Crystal  Method  Remark  Energy of formation [eV per atom]
amorphous As77Ca12Zr11 oxide  ML-r2SCAN+rVV10  a learned potential made the glass  -1.94
amorphous Mo65Ca27Au8  ML-r²SCAN  a learned potential made the glass  0.33